Estimates, from a fitted model

For each compound: ML-estimated elastic constant C11 [GPa]; ML-estimated highest zone-centre phonon frequency [cm⁻¹]; ML-estimated volume per atom [Å³]
Pt₂Cu₃, 290, 246, 13.2
NiRh4, 370, 230, 13.3
Fe₀.₃Ni₃.₇, 260, 296, 11.0
Zn₂GeS₄, 78, 401, 21
Cr₃In₁.₆Te₅.₄, 69, 239, 27
HoNi2Ga2C, 220, 599, 13.8
In₀.₂₄Ni₀.₇₆, 200, 263, 12.9
ZrGaPt2, 220, 191, 16.6